Formula  Symmetry  Case  Method  Remark  Formation energy with Fermi level at valence band top (charge -1) [eV]
Rb2S2  P-62m  F-on-S substitution, in the growth limit that most favours this defect  ML-r2SCAN+rVV10 with HSE06 band edges  further charges may be stable  2.2
BeZnSi2P4  I-4  missing Si atom, in the growth limit that most favours this defect  ML-r2SCAN with HSE06 band edges  further charges may be stable  4.2
K2AuP  Cmcm  C on P's site, in the growth that favours it most  ML-r2SCAN+rVV10 with HSE06 band edges  further charges may be stable  4.7
Ga7BN8  Cm  N on B's site, in the growth that favours it most  ML-r2SCAN with HSE06 band edges  further charges may be stable  8.4
La2Po2O7  P-1  Cl-on-O substitution, in the growth limit that most favours this defect  ML-r2SCAN with HSE06 band edges  further charges may be stable  4.7
BaLa2O4  P21/c  missing La atom, in the growth limit that most favours this defect  ML-r2SCAN with HSE06 band edges  further charges may be stable  5.3
Y3GaS6  Cmc21  Zr on Y's site, in the growth that favours it most  ML-r2SCAN with HSE06 band edges  further charges may be stable  3.6
CuPS  Pnma  missing Cu atom, in the growth limit that most favours this defect  ML-r2SCAN with HSE06 band edges  further charges may be stable  0.8
AgHg2GaS4  I-42m  Cr-on-Ga substitution, in the growth limit that most favours this defect  ML-r2SCAN with HSE06 band edges  further charges may be stable  2.8
Sb2Mg3Se8  Pbam  F-on-Se substitution, in the growth limit that most favours this defect  ML-r2SCAN with HSE06 band edges  further charges may be stable  2.2
YScSe3  C2/m  Co-on-Sc substitution, in the growth limit that most favours this defect  ML-r2SCAN+rVV10 with HSE06 band edges  further charges may be stable  1.7
KTbZnSe3  Cmcm  Zn on Tb's site, in the growth that favours it most  ML-r2SCAN+rVV10 with HSE06 band edges  further charges may be stable  2.0
CaSn2F6  P-1  Ga-on-Ca substitution, in the growth limit that most favours this defect  ML-r2SCAN+rVV10 with HSE06 band edges  further charges may be stable  3.9
Li2W2O7  P-1  C-on-O substitution, in the growth limit that most favours this defect  ML-r2SCAN with HSE06 band edges  further charges may be stable  9.1
YZnAsO  P4/nmm  Mn-on-Y substitution, in the growth limit that most favours this defect  ML-r2SCAN with HSE06 band edges  further charges may be stable  1.7
Cd4TeSe3  Pmm2  Sm on Cd's site, in the growth that favours it most  ML-r2SCAN+rVV10 with HSE06 band edges  further charges may be stable  3.7
GeAsTe  Pnna  O-on-Te substitution, in the growth limit that most favours this defect  ML-r2SCAN+rVV10 with HSE06 band edges  further charges may be stable  2.9
Ba3Sr3Sb2N2  P63/mmc  Sn-on-Sb substitution, in the growth limit that most favours this defect  ML-r2SCAN+rVV10 with HSE06 band edges  further charges may be stable  1.2
AgGaTeSe  Cc  N on Se's site, in the growth that favours it most  ML-r2SCAN+rVV10 with HSE06 band edges  further charges may be stable  2.9
Ag2Ga2SeS3  C2  Ga vacancy, in the growth that favours it most  ML-r2SCAN with HSE06 band edges  further charges may be stable  3.3
MgZnO2  Cm  C-on-O substitution, in the growth limit that most favours this defect  ML-r2SCAN with HSE06 band edges  further charges may be stable  7.5
SbAs3Se6  P21/m  H interstitial defect, in the growth limit that most favours this defect  ML-r2SCAN+rVV10 with HSE06 band edges  further charges may be stable  2.0
RaAl2(P2O7)2  P-1  Cl-on-O substitution, in the growth limit that most favours this defect  ML-r2SCAN with HSE06 band edges  further charges may be stable  7.3
C10H18O6Zn  P21/c  missing H atom, in the growth limit that most favours this defect  ML-r2SCAN with HSE06 band edges  further charges may be stable  4.3
TeSeO4  Cc  H interstitial defect, in the growth limit that most favours this defect  ML-r2SCAN with HSE06 band edges  further charges may be stable  3.9
NaBaP3O9  P212121  Cl-on-O substitution, in the growth limit that most favours this defect  ML-r2SCAN with HSE06 band edges  further charges may be stable  6.6
BeSiP2  Ama2  native Si interstitial, in the growth limit that most favours this defect  ML-r2SCAN with HSE06 band edges  further charges may be stable  6.4
CdZnTe2  Pmn21  Zn on the Te site, in the growth limit that most favours this defect  ML-r2SCAN+rVV10 with HSE06 band edges  further charges may be stable  3.5
Sr6CaZr(BO3)6  R-3  interstitial H, in the growth that favours it most  ML-r2SCAN with HSE06 band edges  further charges may be stable  5.6
AgHg2AlS4  I-42m  Ti-on-Al substitution, in the growth limit that most favours this defect  ML-r2SCAN with HSE06 band edges  further charges may be stable  3.0
La2Cu2O2TeSe  C2/c  F-on-Se substitution, in the growth limit that most favours this defect  ML-r2SCAN with HSE06 band edges  further charges may be stable  3.2
Ra2CuTeO6  C2/m  missing Ra atom, in the growth limit that most favours this defect  ML-r2SCAN with HSE06 band edges  further charges may be stable  4.2